Surrogate-model predictions

Within ML-predicted r2SCAN, migration of the C_As–V_As pair in zinc-blende gallium monoarsenide (q = -2) is found to have a migration barrier of 2.58 eV.
Ti_i diffusion in zinc-blende ZnTe (q = +4) was studied in estimated r2SCAN, where its migration barrier equals 1.46 eV.
P_i diffusion in anatase titanium(IV) oxide (q = -1) was studied in ML-predicted r2SCAN, where its migration barrier equals 1.45 eV.
C migration by the vacancy mechanism in ZrO2 (space group P21/c) (monoclinic, on O's site, paired with a vacancy of O, charge +2) was studied in ML-r2SCAN, where its migration barrier equals 2.25 eV.
Within ML-r2SCAN, migration of the Ru_Si–V_Si pair in diamond-cubic elemental silicon (q = +1) is found to have a migration barrier of 1.68 eV.
Within ML-predicted r2SCAN, Ar_i diffusion in ordered crystalline indium gallium zinc oxide (q = 0) is found to have a migration barrier of 1.07 eV.
As_i diffusion in ordered ferroelectric hafnium zirconate (q = +1) was studied in estimated r2SCAN, where its migration barrier equals 1.23 eV.
Within ML-predicted r2SCAN, Cu migration by the vacancy mechanism in Ga2O3 (space group C2/m) (β-phase, on Ga's site, paired with a vacancy of Ga, charge -4) is found to have a migration barrier of 2.06 eV.
Within estimated r2SCAN, migration of the Cu_Al–V_Al pair in θ-aluminum(III) oxide (q = -5) is found to have a migration barrier of 2.17 eV.
Within ML-estimated HSE06, N_i diffusion in 4H-carborundum (q = +1) is found to have a migration barrier of 2.59 eV.
Ni migration by the interstitial mechanism in Cu2O (space group Pn-3m) (cuprite, charge +2) was studied in surrogate r2SCAN, where its migration barrier equals 0.5 eV.
Ti_i diffusion in zinc-blende gallium(III) antimonide (q = +2) was studied in ML-r2SCAN, where its migration barrier equals 1.2 eV.
Within estimated r2SCAN, P_i diffusion in zinc-blende aluminium arsenide (q = -1) is found to have a migration barrier of 0.94 eV.
B migration by the interstitial mechanism in GeO2 (space group P3121) (α-quartz, charge +1) was studied in ML-predicted r2SCAN, where its migration barrier equals 1.57 eV.
Sr_i diffusion in zinc-blende indium monophosphide (q = +2) was studied in ML-r2SCAN, where its migration barrier equals 1.36 eV.
Within estimated r2SCAN, migration of the S_O–V_O pair in zircon-type ZrSiO4 (q = +2) is found to have a migration barrier of 2.32 eV.
Migration of the As_O–V_O pair in bixbyite yttrium sesquioxide (q = +1) was studied in surrogate HSE06, where its migration barrier equals 2.26 eV.
Within estimated r2SCAN, Y_i diffusion in rhombohedral lanthanum aluminium oxide (q = +1) is found to have a migration barrier of 1.43 eV.
Ge_i diffusion in zinc-blende ZnSe (q = +4) was studied in surrogate r2SCAN, where its migration barrier equals 1.62 eV.
Within ML-r2SCAN, migration of the Ni_Hf–V_Hf pair in polar orthorhombic hafnium(IV) oxide (q = +2) is found to have a migration barrier of 2.8 eV.
Br migration by the vacancy mechanism in BeO (space group P63mc) (wurtzite, on O's site, paired with a vacancy of O, charge +1) was studied in ML-estimated HSE06, where its migration barrier equals 5.29 eV.
Within ML-r2SCAN, Fe_i diffusion in diamond-cubic carbon (q = 0) is found to have a migration barrier of 1.43 eV.
Within surrogate r2SCAN, Br migration by the interstitial mechanism in GaP (space group F-43m) (zinc-blende, charge -1) is found to have a migration barrier of 0.91 eV.
Within estimated r2SCAN, migration of the K_Al–V_Al pair in fcc aluminium is found to have a migration barrier of 1.24 eV.